Approximate values: calculated results with some random noise added.

If you need the (+/0) level relative to the valence band maximum for the Be_{Al}-Li_{Al} complex in 2H-AlN, approximate PBE0 gives about 1.07 eV.
For reference, the approximate r2SCAN 3D migration energy barrier Em for cobalt hopping between interstitial positions in bixbyite In2O3 (No. 206, 2+ charge state, unpaired electrons: 3) is about 0.55 eV.
Within the approximate r2SCAN approximation, the GB segregation free energy for scandium in palladium at 900 K takes the value -0.21 eV.
If you need the Eb for Fermi level in the middle of the gap (energy released on pairing) for Be on C's site next to Be on C's site in C (Fd-3m), approximate HSE06 gives about 1.53 eV.
Question: For the F_{O}-F_{O} complex in zircon (ZrSiO4), what is the metastable (2+/+) level relative to the valence band maximum in approximate r2SCAN? Answer: 4.57 eV.
The short answer is that the approximate r2SCAN E_rel (lowest found at r = 4.49 Å, q = -4, zero at the nearest pair) for the C_{O}-Sr_{Hf} complex in monoclinic HfO2 is -0.68 eV.
Density functional theory with approximate r2SCAN puts the Eb for Mg_{Hf}[+] + Ta_{Hf}[+] → (Mg_{Hf}–Ta_{Hf})[2+] (energy released on pairing) for Mg on Hf's site next to Ta on Hf's site in HfO2 (Pca21) (remark: the host may rearrange around Mg_Hf–Ta_Hf(+2); a lower state of Mg_Hf–Ta_Hf(+2) may be missing; the host may rearrange around Mg_Hf(+1)) at 0.3 eV.
The conduction band offset Ec(BaZr0.25Ti0.75O3) − Ec(PbSnO3) that approximate dielectric-dependent hybrid with spin–orbit coupling assigns to PbSnO3/BaZr0.25Ti0.75O3 on BaZr0.25Ti0.75O3(001) (remark: this method failed a lab check: barrier for electrons) is about -0.2 eV.
The approximate r2SCAN+rVV10 with HSE06 band edges data give the valence band offset Ev(Sr2PdO3) − Ev(BaCu4S3) for an orthorhombic Sr2PdO3 (001)/β-BaCu4S3 (010) stack as about -0.4 eV.
